These calculated values have been blurred a little, so none is exact

* zinc blende InP, S interstitial migration, net charge 0: approximate r²SCAN migration barrier (in all three dimensions) 0.46 eV
* θ-Al2O3, Sn–vacancy pair moving on the Al sublattice, doubly negative: approximate r²SCAN (remark: The r2SCAN search in the smaller supercell gave a path whose top lies 0.3 eV above this path's highest saddle in that same cell) migration barrier (along [0 1 0]) 2.62 eV
* bixbyite O3Sc2, Hf interstitial migration, doubly positive, unpaired electrons: 2: approximate HSE migration barrier (in all three dimensions) 2.27 eV
* monoclinic HfO2, Ta interstitial migration, net charge +5: approximate r²SCAN migration barrier (along [1 0 1]) 1.99 eV
* wurtzite GaN, Pd interstitial migration, doubly positive, unpaired electrons: 2: approximate r²SCAN (remark: If the spin changes on the way, to 0 unpaired electrons, the barrier in r2SCAN could be as low as 0.41 eV; If the spin changes on the way, to 0 unpaired electrons, the barrier in HSE06 could be as low as 0.44 eV) migration barrier (within the (0 0 1) plane) 0.46 eV
* AlN [P63mc], Ca migration by the vacancy mechanism, wurtzite, on Al's site, paired with a vacancy of Al, charge -4: approximate r²SCAN (remark: The guest and the vacancy have formal charges of one sign, so they may repel, and be kept together only by the definition) migration barrier (within the (0 0 1) plane) 3.15 eV
* bulk 2H-MoS2, Ga interstitial migration, singly positive: approximate r²SCAN (remark: r2SCAN's barrier changed by -0.12 eV from the smaller supercell to the larger, so it may not be converged in the cell's size) migration barrier (within the (0 0 1) plane) 1.62 eV
* zircon-type O4SiZr, Pt interstitial migration, net charge 0: approximate r²SCAN migration barrier (along [0 0 1]) 0.67 eV